These calculated values have been blurred a little, so none is exact.

Using approximate PBE0, we find that the complex binding energy (positive = bound) for Mg_{Zr}[-] + Mg_{Zr}[0] → (Mg_{Zr}–Mg_{Zr})[-] for the magnesium-magnesium pair (MgZr–MgZr) in monoclinic zirconium dioxide (remark: the host may rearrange around Mg_Zr–Mg_Zr(-1)) is about 0.98 eV.
Here the complex binding energy (positive = bound) for Fermi level at the conduction band minimum for the zinc-sulfur pair (ZnAl–SN) in aluminum nitride is given by approximate HSE06 hybrid DFT as about 0.66 eV.
Approximate HSE06 hybrid DFT predicts the complex binding energy (positive = bound) for C_{Al}[3-] + Ca_{Al}[-] + 2 e⁻ → (C_{Al}–Ca_{Al})[6-] for the calcium-carbon pair (CaAl–CAl) in alpha-aluminum oxide (R-3c) (remark: C_Al–Ca_Al(-6) can rearrange into a lower defect; C_Al–Ca_Al(-6) has rearranged away from the named sites; the host may rearrange around C_Al–Ca_Al(-6); C_Al–Ca_Al(-6) may not be converged; the host may rearrange around C_Al(-3)) to be about 0.84 eV.
Our approximate HSE06 hybrid DFT estimate of the complex binding energy (positive = bound) for Fermi level at the valence band maximum for the carbon-carbon pair (CN–CN) in gallium nitride (remark: C_N–C_N(+4) may not be converged; the host may rearrange around C_N–C_N(+4); the host may rearrange around C_N(+3)) is 2.81 eV.
The table lists the approximate HSE06 hybrid DFT complex binding energy (positive = bound) for v_{C}[0] + v_{C}[0] → (v_{C}–v_{C})[0] for the vacancy-vacancy pair (VC–VC) in cubic diamond (carbon) as about 3.7 eV.
With approximate PBE0, the complex binding energy (positive = bound) for v_{Al}[3-] + v_{O}[0] → (v_{Al}–v_{O})[3-] for the vacancy-vacancy pair (VO–VAl) in α-aluminum oxide (R-3c) (remark: the host may rearrange around v_Al–v_O(-3); v_Al can rearrange into a lower defect) is about 0.0 eV.
We report the approximate HSE06 hybrid DFT complex binding energy (positive = bound) for Ga_{Si}[-] + In_{Si}[-] → (Ga_{Si}–In_{Si})[2-] for Ga on Si's site next to In on Si's site in diamond cubic Si (Fd-3m) as about -0.51 eV.
Evaluating the complex binding energy (positive = bound) for N_{O}[-] + Y_{Ge}[-] → (N_{O}–Y_{Ge})[2-] for N on O's site next to Y on Ge's site in alpha-quartz GeO2 (P3121) (remark: N_O–Y_Ge can rearrange into a lower defect; Y_Ge can rearrange into a lower defect) with approximate r2SCAN meta-GGA gives about -0.64 eV.
Using approximate r2SCAN meta-GGA, we find that the complex binding energy (positive = bound) for C_{N}[-] + v_{B}[-] → (C_{N}–v_{B})[2-] for the vacancy-carbon pair (VB–CN) in boron nitride (F-43m) (remark: C_N–v_B can rearrange into a lower defect) is about 0.7 eV.
The approximate HSE06 hybrid DFT result for the complex binding energy (positive = bound) for Be_{Ga}[0] + Be_{Ga}[0] → (Be_{Ga}–Be_{Ga})[0] of the beryllium-beryllium pair (BeGa–BeGa) in monoclinic gallium(III) oxide is 0.1 eV.
Within the approximate HSE06 hybrid DFT approximation, the complex binding energy (positive = bound) for Fermi level at the host's own trapped hole's level for the hafnium-calcium pair (HfY–CaY) in C-type yttria (remark: the host may rearrange around Ca_Y(+1)) takes the value about -0.24 eV.
For the complex binding energy (positive = bound) for F_{O}[+] + v_{O}[2+] → (F_{O}–v_{O})[3+] for the vacancy-fluorine pair (VO–FO) in monoclinic zirconium dioxide (P21/c), the approximate PBE0 value is about -0.10 eV.
For the titanium-scandium pair (TiHf–ScHf) in HZO (Pc, ordered alloy structure) (remark: the host may rearrange around Sc_Hf–Ti_Hf(+2); the host may rearrange around Sc_Hf(+1); the host may rearrange around Ti_Hf(+2)), the complex binding energy (positive = bound) for Fermi level at the host's own trapped hole's level expected from approximate HSE06 hybrid DFT is -0.2 eV.
Q: What is the approximate HSE06 hybrid DFT complex binding energy (positive = bound) for F_{O}[+] + Y_{Zr}[0] → (F_{O}–Y_{Zr})[+] for the yttrium-fluorine pair (YZr–FO) in HZO (Pc, ordered alloy structure)? A: 0.8 eV.
